Machine-learning estimates for known or invented materials

At the ML-r²SCAN level, triclinic Zr5Ge4 [P-1] shows a modulus of rigidity of 75 GPa.
According to ML-r²SCAN+rVV10, amorphous Al52Ga16Si32 alloy (at.%) (remark: a learned potential made the glass) has a density ρ of 3.9 g/cm3.
According to ML-r²SCAN, tetragonal Tl2Ba2ZnO6 [I4/mmm] has a bulk modulus B of 99 GPa.
At the ML-r²SCAN level, cubic Co3IrO6 [Ia-3] shows a formation energy from the elements of -1.1 eV atom⁻¹.
According to ML-r²SCAN, orthorhombic Lu3SiC [Cmcm] has a predicted energy band gap of 0.0 eV.
According to ML-r²SCAN+U, monoclinic Ni3VO5 [Cm] (remark: without LO-TO splitting) has a maximum zone-center phonon frequency (no LO-TO splitting) of 706 cm^-1.
At the ML-r²SCAN level, a crystalline PtRu/a-ZrO2 stack (remark: a learned potential made the glass) shows an unrelaxed W_ad of 1.6 J m-2.
At the ML-PBEsol level, the (100) surface of MoZr2Ge [Pmma] shows a work function Φ of 4.1 eV.